Surrogate-model predictions

With surrogate HSE06, we obtain for As at a N site paired with P replacing a N atom in wurtzite AlN (remark: shallow levels aren't counted) an energy of the +2/+1 transition above the valence band top of 1.56 eV. With ML-r2SCAN, we obtain for Mn on interstitial sites, q = +1 in GeO2 in P42/mnm (rutile) a hopping barrier for long-range diffusion of 0.56 eV.